Machine-learning estimates (not calculations).

SrCaSbBr (R3m) by ML-r2SCAN+rVV10 → average electron effective mass 0.42 m0
B29H29NO8S2 (P1) by ML-r2SCAN+rVV10 → average electron effective mass 11.5 m0
Ba21Cd3P8N8 (I41/a) by ML-DFT (r2SCAN) → average electron effective mass 0.79 m0
CsNa2Cu3OsF13 (C2/c) by ML-DFT (r2SCAN) → average electron effective mass 17.1 m0
In4SnS4 (Pa-3) by ML-r2SCAN+rVV10 → average electron effective mass 0.183 m0
Te18H18Cu3N18Na2O6 (P-1) by ML-r2SCAN+rVV10 → average electron effective mass 11.7 m0
Ti5NiGe4Ru8 (P63mc) by ML-r2SCAN, without spin-orbit coupling, over all directions → average electron effective mass 1.52 m0
C9H10N2S2 (P-1) by ML-r2SCAN+rVV10 → average electron effective mass 4.0 m0
GaC6N2H4Cl2 (P-1) by ML-r2SCAN+rVV10 → average electron effective mass 4.9 m0
CsK2PdF5 (P213) by ML-DFT (r2SCAN) → average electron effective mass 41 m0
HfGe2Se6 (P-31m) by ML-r2SCAN+rVV10 → average electron effective mass 0.38 m0
Tl6SnSb2Br16 (I4mm) by ML-r2SCAN+rVV10 → average electron effective mass 0.56 m0
Sc2W2O7(PtO3)2 (P-1) by ML-DFT (r2SCAN) → average electron effective mass 1.55 m0
Ba8As5Br (I-4) by ML-r2SCAN+rVV10 → average electron effective mass 0.58 m0
Sn3F8 (P21/c) by ML-r2SCAN+rVV10 → average electron effective mass 1.14 m0
CeMn(VO4)2 (P-3m1) by ML-r2SCAN+U → average electron effective mass 21.5 m0
C12H6Br4 (C2/c) by ML-r2SCAN+rVV10 → average electron effective mass 2.9 m0
GdB6SbO12 (R-3) by ML-DFT (r2SCAN) → average electron effective mass 7.9 m0
KNaAgAsS4 (Cc) by ML-DFT (r2SCAN) → average electron effective mass 0.84 m0
AgZn2InSe4 (C2) by ML-r2SCAN+rVV10 → average electron effective mass 0.112 m0
C12F9Cl3N2Sn (P-1) by ML-r2SCAN+rVV10 → average electron effective mass 4.4 m0
Bi4MgO9 (P2/c) by ML-r2SCAN, without spin-orbit coupling, over all directions → average electron effective mass 1.18 m0
BaSi6N8 (Imm2) by ML-DFT (r2SCAN) → average electron effective mass 1.16 m0
C7H4N3OTl (P21/c) by ML-r2SCAN+rVV10 → average electron effective mass 4.0 m0